# ML estimates for materials that may not exist (not first-principles results)

crystalline RuWN2 gate electrode on a-ZrO2 / ML-r²SCAN (remark: a learned potential made the glass; this method failed a lab check) / effective gate work function φ_m,eff: 4.20 eV